Machine-learning estimates, not calculations

- C2/m CoGe(100) on R-3m MgAl2Se4(0001): ML-r2SCAN+rVV10 (remark: this method failed a lab check: work of separation) work of separation 0.3 J m⁻²
- Cmcm NiB(010) on P42/m PdS(001): ML-r2SCAN+rVV10 (remark: this method failed a lab check: work of separation) work of separation 1.88 J m⁻²